Machine-learning estimates, not calculations

{"formula": "alpha-quartz SiO2", "sg": "P3221", "case": "Be on Si's site next to Zr on Si's site", "xc": "surrogate HSE", "remark": "shallow levels aren't counted", "transition level above valence band (+1/0) [eV]": 0.07}
{"formula": "hexagonal La2O3", "sg": "P-3m1", "case": "Ti on La's site next to a vacancy of O", "xc": "surrogate HSE", "remark": "shallow levels aren't counted", "transition level above valence band (+2/+1) [eV]": 3.88}
{"formula": "alpha-Al₂O₃", "sg": "R3̄c, No. 167", "case": "nearest-neighbor Fe_Al–Niᵢ pair", "xc": "ML-estimated HSE", "binding energy (positive if they attract) (Fe_Al(-2) + Ni_i(-1) → Fe_Al–Ni_i(-3)) [eV]": 0.98}
{"formula": "HfSiO4", "sg": "I41/amd", "case": "Al on Si's site next to B on Hf's site", "xc": "ML-predicted HSE", "binding energy (positive if they attract) (Al_Si(0) + B_Hf(0) → Al_Si–B_Hf(0)) [eV]": 1.4}